Properties predicted by machine learning for real and hypothetical materials

Rb4UO2(PO4)2 in P42/nmc
functional: ML-r2SCAN shifted to the HSE06 gap
long-wavelength refractive-index anisotropy: 0.032

Pd7BiP2 in I4/mmm
functional: ML-r²SCAN
resistivity–mean free path product (ρλ): 13.9 ×10⁻¹⁶ Ω m²

MgZnGa2Cl3F3 in Ima2
functional: ML-r2SCAN+U
Debye temperature θ_D: 216 K

Ti4MoIr3 in Pmmm
functional: ML-r²SCAN
Fermi velocity v_F (rms): 4.08 ×10⁵ m/s

H2CaRuSb3 in Pmmm
functional: ML-r²SCAN
absolute spin polarisation at the Fermi level: 3.6 %

Nb4NiTa2 in Cmcm
functional: ML-r²SCAN
absorptive part ε_2 of the complex permittivity for 633 nm light: 26.0

Hf2Ga2Tc3Ge5 in P4/nmm
functional: ML-r²SCAN
ε′(633 nm): 11.9

In5BiH8 in I-4
functional: ML-r2SCAN shifted to the HSE06 gap
coefficient of direct absorption for 589 nm light: 10.3 per μm

Y2AgZn3 in P63/mmc
functional: ML-r²SCAN
ω_p,max: 3.97 eV

Y2Pt4VGe3 in P-4m2
functional: ML-r²SCAN
elastic stiffness C12: 104 GPa

Ba2CeUS6 in P21/c
functional: ML-r2SCAN+rVV10
ferromagnetic stabilization energy relative to the lowest competing magnetic order: 1 meV per magnetic atom

LuAu2Si in Pnma
functional: ML-r²SCAN
spin-orbit-corrected cohesive energy E_coh: 4.66 eV/atom

AcNiC2 in Pmc21
functional: ML-r²SCAN
hyperbolic bandwidth: 0.070 eV

Cu3(AuCl6)Cl6 in Cmme
functional: ML-r²SCAN
max. atomic-sphere spin moment m_s: 0.48 Bohr magnetons

Ta3PdPt6 in P-1
functional: ML-r²SCAN
λ_dip (reflectance): 561 nm

W2CrGa in Immm
functional: ML-r²SCAN
minimum principal-axis bare plasma energy ħω_p,min: 2.18 eV